Estimates, from a fitted model

Columns: ML-estimated melting temperature [K]; ML-estimated formation enthalpy [eV/atom]; ML-estimated elastic modulus [GPa]
Dy-Ir-Ni compound Dy2IrNi2: 1500 -0.59 120
ScBr3 (scandium bromide): 1000 -2.0 26
Nb-Ga compound NbGa: 1900 -0.39 220
Al-Pd compound Al5Pd: 1100 -0.37 140
Cs3PrF6: 1200 -3.5 28
Fe11W: 1600 0.04 220
K3EuF6 (potassium europium fluoride): 1200 -3.5 45
NdCeO3: 2500 -3.8 150
BeSiP2: 2000 -0.50 170
P3H5O10: 470 -1.8 37
AlCuHg2Se4 (aluminum copper mercury selenide): 1200 -0.49 54
Sr4Sn3O10 (strontium tin oxide): 2100 -2.7 200
NaN (sodium nitride): 730 -0.09 50
SbF5: 370 -2.3 34
Co5P3 (cobalt phosphide): 1500 -0.55 240
Tb-Er-Ga compound TbEr2Ga4: 1600 -0.71 120
Fe7Te (iron telluride): 1500 0.00 140
Li-Pt compound LiPt3: 1700 -0.36 200
AgSe2 (silver selenide) [I-42d]: 780 -0.07 39
Br3N: 250 0.20 13
Na-Ca compound Na2Ca: 500 -0.01 8
Al3F2: 1100 -1.9 100
Ho-Pt compound Ho5Pt2: 1600 -0.9 61
Sm-Nb compound SmNb2: 1600 0.02 60
K2GeIn2Se6: 960 -0.9 27
Nd-Sc compound NdSc [Im-3m]: 1300 -0.07 54
K-Ga compound KGa2: 860 -0.20 44
TlSr2O7H7: 840 -1.6 55
C3Se8: 490 0.40 19
H2Se3: 380 -0.02 18
PBr3S: 350 -0.45 14